Learned estimates of DFT results:

- orthorhombic ZnBa2P2(121) slab (Ibam, #72): ML-DFT (r2SCAN) ionization potential 2.61 eV
- trigonal Mo2ScKO8(0001) slab (P-3m1, #164): ML-r2SCAN+rVV10 ionization potential 7.04 eV
- tetragonal AgRbTe(001) slab (P4/nmm, #129): ML-r2SCAN+rVV10 ionization potential 2.27 eV
- tetragonal KBrF4(100) slab (I4/mcm, #140): ML-r2SCAN+rVV10 ionization potential 7.59 eV
- monoclinic Be2Y2CaP4ON10(110) slab (Pc, #7): ML-DFT (r2SCAN) ionization potential 4.76 eV
- tetragonal GaCd2AgS4(101) slab (I-42m, #121): ML-r2SCAN+rVV10 ionization potential 5.98 eV
- rhombohedral AlNaO2(21-34) slab (R-3m, #166): ML-r2SCAN+rVV10 ionization potential 4.91 eV
- tetragonal FeK2GeO4(103) slab (I-4, #82): ML-DFT (r2SCAN) ionization potential 2.62 eV
- cubic Au3La3Sb4(100) slab (I-43d, #220): ML-DFT (r2SCAN) ionization potential 4.08 eV
- cubic BiLi3(210) slab (Fm-3m, #225): ML-DFT (r2SCAN) ionization potential 3.44 eV
- MgSe (F-43m), (311) surface: ML-DFT (r2SCAN) ionization potential 5.96 eV
- monoclinic Ca2Ba3Ge2N6(001) slab (C2/m, #12): ML-DFT (r2SCAN) ionization potential 1.85 eV
- axinite (Al2FeCa2HSi4BO16), (10-1) facet: ML-r2SCAN+U ionization potential 5.34 eV
- tetragonal MnFr2F5(111) slab (P4/mmm, #123): ML-r2SCAN+U ionization potential 5.30 eV
- orthorhombic AuKO2(121) slab (Pmmm, #47): ML-DFT (r2SCAN) ionization potential 4.65 eV
- LaCaGaO4 (C2/m), (100) surface: ML-DFT (r2SCAN) ionization potential 5.29 eV